ML estimates for known or invented materials

formula, space group, case, functional, remark, result
amorphous SiO2/HfO2 with an oxide layer of 50% Be and 50% In, -, -, ML-r2SCAN, a learned potential made the glass; this method failed a lab check; the HfO2 is largely crystalline, threshold voltage shift -0.038 V
amorphous Nb41Bi38Te21 oxide, -, -, ML-r2SCAN, a learned potential made the glass, static dielectric constant ε0 27.5
Te0.71Se0.11Ga0.1As0.08 glass, -, -, an ML model of a learned potential, -, mass density (ρ) 5.45 g/cc
Sc2ZnC, "Cmcm, #63", -, "ML-r2SCAN, quasi-harmonic to first order", -, r2SCAN-calculated average linear thermal expansivity at room temperature 10.6 ×10⁻⁶ K⁻¹
amorphous Si68Al28La4 oxide, -, -, ML-r2SCAN, a learned potential made the glass, predicted electronic band gap taking tail states into account 4.47 eV
cuprite Cu2O (111) deposited on monoclinic Y2SiO5 (10-1), -, -, ML-r2SCAN+rVV10 with HSE06 band edges, -, valence-band offset (Cu2O minus Y2SiO5) 2.90 eV
Cu2CoScO5, "P-1, #2", -, ML-r2SCAN+U, -, ΔHf -1.72 eV atom⁻¹
Na2Mg2HfO5, "C2/m, #12", -, ML-r2SCAN, -, ΔHf -2.85 eV atom⁻¹
CrSbS4 bilayer, -, -, ML-r2SCAN+rVV10, this method failed a lab check, separation work 0.272 J/m2
AlAs0.5625P0.4375–Ge heterointerface (substrate: GaAs(001)), -, -, ML-HSE06+SOC, this method failed a lab check, valence-band offset (AlAs0.5625P0.4375 minus Ge) -1.38 eV
C3H7NO2, "P212121, #19", -, ML-GW (G0W0 from r2SCAN), -, predicted band gap Eg 8.92 eV
Ti7Sc, "P4/mmm, #123", -, ML-r2SCAN, -, elastic shear modulus 37.6 GPa
Pt3Si on 3C-SiC(001), -, -, ML-r2SCAN, -, interfacial energy σ 0.40 J/m2
CsIr(SO4)2, "C2/m, #12", Ir vacancy (VIr), ML-r2SCAN with HSE06 band edges, further charges may be stable, E(0/-) - E_VBM 1.30 eV
Sr2MgRuO6, "R-3, #148", -, ML-r2SCAN, -, elastic shear modulus 66 GPa
YInO3 (yttrium indium oxide), "Pnma, #62", -, ML-r2SCAN, -, direction-averaged coefficient of linear thermal expansion (CLTE) at room temperature 8.7 ×10⁻⁶ K⁻¹
Ag2Y6Se6S3, "P-31m, #162", -, ML-r2SCAN, -, compression modulus 58 GPa
LaMg2TaN4, "Pmn21, #31", -, ML-r2SCAN, -, hole eff. mass 1.98 m_e
PtZn–ZnS (001) interface, -, -, ML-r2SCAN, -, interfacial energy σ 1.20 J/m2
amorphous Al62Li31Si7 oxide, -, -, ML-r2SCAN+rVV10, a learned potential made the glass, formation energy -3.02 eV atom⁻¹
ScS2, "P21/c, #14", F at the S position (FS), ML-HSE06, further charges may be stable, E(+/0) - E_VBM 0.99 eV
Ag2HgZnF4, "I-42m, #121", -, ML-r2SCAN, -, electronic part of the relative permittivity (εel) 3.90
(001) YRu2Ti surface, "Pmma, #51", -, ML-RPBE, -, RPBE adsorption energy of H -0.67 eV
R-3m Bi4Te3(10-11) on P2/c InTaO4(010), -, -, ML-r2SCAN+rVV10, this method failed a lab check, interface separation energy 0.50 J/m2